Output of a DFT surrogate for real and hypothetical materials (not simulated directly):

At the ML-r2SCAN+U level, praseodymium chromium oxide (PrCrO3) (space group Pnma, orthorhombic) shows an elastic constant (C66) of 110.8 GPa.
According to ML-r²SCAN, intermetallic MgHf2Ir3 (space group P4/mmm, tetragonal) has an elastic constant (C66) of 99.0 GPa.
At the ML-r2SCAN+U level, BiCaSO5 (space group P2_1/c, monoclinic) shows an elastic constant (C66) of 25.8 GPa.
At the ML-r²SCAN level, Gd3Ni3Zn (space group Cmcm) shows an elastic constant (C66) of 25.6 GPa.
At the ML-r2SCAN+rVV10 level, Zr4PS5 (space group C2, monoclinic) shows an elastic constant (C66) of 46.7 GPa.
According to ML-r²SCAN, intermetallic YTiRu2 (space group P4/mmm, tetragonal) has an elastic constant (C66) of 56.0 GPa.
At the ML-r²SCAN level, calcium lanthanum silicide (Ca3La3Si4) (space group P4/nmm, tetragonal) shows an elastic constant (C66) of 43.7 GPa.
According to ML-r2SCAN+rVV10, C15H15Br2Cu2Pu3O3 (space group P-1, triclinic) has an elastic constant (C66) of 11.9 GPa.